compound & symmetry & method & interband imaginary permittivity ε″ at 1.25 eV \\
\hline
YV2Al20 & Fd-3m, no. 227 & ML-DFT-r2SCAN & 63 \\